melt-quenched amorphous AlLaTaOx (Al:La:Ta = 37:32:31) was studied in ML-r2SCAN (remark: a learned potential made the glass), where its predicted Eg (with band tails) equals 4.11 eV.
amorphous Ge17As15S68 was studied in ML-r2SCAN+D3 (remark: a learned potential made the glass), where its predicted bandgap without tail states equals 2.38 eV.